These calculated values have been blurred a little, so none is exact.

With the approximate r2SCAN+rVV10 with HSE06 band edges functional, the hole barrier from the lower sheet into the upper for WSeTe on WTeS (remark: this method failed a lab check: barrier for holes) works out to -1.93 eV.
Modelling a KInTe2 (211)/ScN (100) heterostructure with approximate r2SCAN+rVV10 with HSE06 band edges, one finds that the conduction offset (film less substrate) is 0.07 eV.
Approximate r2SCAN predicts the segregation energy (from the interior of Ge) for O in an interfacial interstitial site of the GaAs/Ge(001) heterostructure (1.55×10¹⁴ per cm²) (remark: a nearly equal site gives another shift) to be about -0.1 eV.
We consider the junction between ZnSe and Mg0.75Cd0.25S, pseudomorphic on ZnSe(001), for which the approximate HSE06 + SOC electron barrier from the first layer into the second is -0.1 eV.
Result for Mg_Zn-O_i in InGaZnO4 (IGZO) (#10, an ordered alloy), approximate HSE06 level, transition level above valence band (0/-2): about 2.71 eV.
For Sb_As at the In0.25Ga0.75As/GaAs(001) interface (0.78×10¹⁴ per cm²), the segregation energy (from the interior of In0.25Ga0.75As) at the approximate r2SCAN level of theory is -0.06 eV.
For Hf_Ga-Zn_Ga in beta-gallium(III) oxide, the approximate HSE06 binding energy (positive if they attract) (between neutral defects) is 3.9 eV.
Approximate HSE06 energy relative to the main interface site (in place of In, in the interior of InP) for the B-on-Al or B-on-In substitutional defect at the interface of In0.5Al0.5As on (001) InP (1.43×10¹⁴ per cm²): about 0.11 eV.
